Values estimated by a neural network for possibly hypothetical materials (not simulated directly):

We ran ML-r2SCAN on MgB2O(OH)6 (P42/n) and found that its electron band mass is 0.5 m_0.
We ran ML-HSE06 + spin-orbit coupling on the AlAs1−xPx (x = 0.25)/AlxGa1−xP (x = 0.3125) interface, pseudomorphic on In0.1875Ga0.8125P(001) (remark: this method failed a lab check) and found that its valence band offset Ev(AlAs0.75P0.25) − Ev(Al0.3125Ga0.6875P) is 0.0 eV.
We ran ML-r2SCAN+rVV10 on In(101) on a Ni2Ge(001) substrate (remark: this method failed a lab check) and found that its interface separation energy is 2.4 J m-2.
When La3HgN (Pm-3m) is calculated with ML-r2SCAN, the modulus of rigidity is 38 GPa.
When melt-quenched amorphous gallium-silver-silicon-selenium (10 at.% Ga, 4 at.% Ag, 10 at.% Si and 76 at.% Se) is calculated with ML-r2SCAN+rVV10 (remark: a learned potential made the glass), the density is 4.3 g/cm3.
When KBBr3 (P21/c) is calculated with ML-r2SCAN, the formation energy per atom is -1.1 eV atom⁻¹.
When a V_S⁰ center in Ba4Mg12LaSbS16 (P-1) (S-rich chemical potentials) is calculated with ML-r2SCAN+rVV10, the defect formation energy is 4.7 eV.
We ran ML-r2SCAN on a (112)-oriented CaZr3Ti4Zn18Pd6 surface (P4/mmm) and found that its WF is 3.9 eV.